Neural-network predictions for known or invented materials (not calculations).

* Au(111)/ZnGa2O4(001) (spinel type) interface: ML-r²SCAN+rVV10 with HSE06 band edges electron barrier 1.7 eV
* Ho2FrS3 (R3m): ML-PBEsol shear modulus 33 GPa
* ordered Hg0.25Cd0.75S (P-43m), (100) face, from the bulk band edges: ML-r²SCAN ionization energy 5.8 eV
* Sr4SbAsO (I4mm), tellurium substitutional on antimony (Te_{Sb}): ML-r²SCAN+rVV10 with HSE06 band edges (remark: further charges may be stable) transition level above valence band (+1/0) 1.7 eV